Learned estimates of DFT results for materials that may not exist:

When Au2BaF8 in I422 is calculated with ML-r2SCAN, the in-plane (ab) hole effective mass is 7.2 m_0.